Machine-learning estimates, not calculations

crystal; space group; system; method; remark; result
cubic Y₂O₃; Ia-3, #206; vanadium interstitial migration, bixbyite, q=+5; ML-HSE06; -; migration barrier 1.85 eV
β-Ga2O3; -; Hf on Ga's site next to P on O's site; estimated HSE06; shallow levels aren't counted; ε(+2/0) measured down from the conduction band edge 1.95 eV
HfO2; Pca21; complex of Sn in place of one Hf atom and a Hf atom at an interstitial site; ML-HSE06; shallow levels aren't counted; depth of the +4/+2 level below the CBM 2.71 eV
α-quartz SiO2; P3221; nearest-neighbour configuration of Sr on the Si sublattice and Re occupying one Si site; ML-predicted HSE06; shallow levels aren't counted; transition level above valence band (-1/-2) 6.07 eV
4H-SiC; -; one Br atom in place of a host C atom directly beside substitutional Cl on the C site; ML-HSE06; shallow levels aren't counted; location of ε(0/-1) above the valence band edge 3.03 eV
zinc-blende ZnTe; -; complex of a H_i interstitial and an extra, interstitial O atom; ML-HSE06; -; complex binding energy, H_i(-1) + O_i(0) → H_i–O_i(-1) 0.26 eV
monoclinic ZrO2; -; Cl_O substitutional defect paired with Fe at an interstitial site at nearest-neighbour distance; ML-predicted HSE06; -; binding energy of the pair in charge state +3 -0.14 eV
rhombohedral LaAlO3; R-3c; complex of an extra, interstitial Co atom and a Cu interstitial; ML-HSE06; -; charge-neutral pair binding energy 0.86 eV